* amorphous Si–Y–Ca–O (19 at.% Si, 15.7 at.% Y, 1.8 at.% Ca and 63.4 at.% O): ML-r²SCAN+rVV10 (remark: a learned potential made the glass) Young's modulus 90 GPa
* amorphous GaZrTe (atomic ratio Ga:Zr:Te = 25:17:58): ML-r²SCAN+rVV10 (remark: a learned potential made the glass) Young's modulus 32.5 GPa
* amorphous Sn63Zn29Ge8 oxide: ML-r²SCAN+rVV10 (remark: a learned potential made the glass) Young's modulus 117 GPa
* amorphous Al–Si–K–Sr–O (23.4 at.% Al, 9.4 at.% Si, 6.6 at.% K, 1.6 at.% Sr and 58.9 at.% O): ML-r²SCAN+rVV10 (remark: a learned potential made the glass) Young's modulus 75 GPa
* amorphous Ga51As25Zn24 oxide: ML-r²SCAN+rVV10 (remark: a learned potential made the glass) Young's modulus 89 GPa
* amorphous Nb65Mo35 oxide: ML-r²SCAN+rVV10 (remark: a learned potential made the glass) Young's modulus 51.4 GPa
* amorphous Ta–Ti–O (27.6 at.% Ta, 1.1 at.% Ti and 71.3 at.% O): ML-r²SCAN+rVV10 (remark: a learned potential made the glass) Young's modulus 93 GPa
* amorphous AsSbS (atomic ratio As:Sb:S = 31:12:57): ML-r²SCAN+rVV10 (remark: a learned potential made the glass) Young's modulus 16.2 GPa